Properties predicted by machine learning for possibly hypothetical materials (not simulated directly).

Li3AsSe2S2 (Pmn21) | ML-r2SCAN | elastic shear modulus 11.9 GPa
BCa32Pb8Pt3 (P-1) | ML-r2SCAN | elastic shear modulus 19.0 GPa
Ag2ZnGaS4 (I-4) | ML-r2SCAN | elastic shear modulus 15.1 GPa
strontium gallium arsenide SrGaAs (P4/nmm) | ML-r2SCAN+rVV10 | elastic shear modulus 24.2 GPa
LaCoB4 (Pbam) | ML-r2SCAN | elastic shear modulus 145 GPa
Mg12Cd2SnTe16 (Imm2) | ML-r2SCAN+rVV10 | elastic shear modulus 12.3 GPa
Sc7Al13 (P4/mmm) | ML-r2SCAN | elastic shear modulus 62 GPa
ScMgPt4Si2 (R3m) | ML-r2SCAN | elastic shear modulus 62 GPa